# Surrogate-model predictions for known or invented materials

HfTa on amorphous ZrO2
functional: ML-r²SCAN
remark: a learned potential made the glass; this method failed a lab check
metal gate effective work function: 3.75 eV

Re3Pb gate on amorphous Al2O3, with 4.5 interfacial O atoms per nm²
functional: ML-r²SCAN
remark: a learned potential made the glass; this method failed a lab check
metal gate effective work function: 4.95 eV

crystalline Ta3YN4 gate on amorphous HfO2
functional: ML-r²SCAN
remark: a learned potential made the glass; this method failed a lab check
metal gate effective work function: 3.72 eV

Al3Hf gate on amorphous HfSiO4
functional: ML-r²SCAN
remark: a learned potential made the glass; this method failed a lab check
metal gate effective work function: 3.90 eV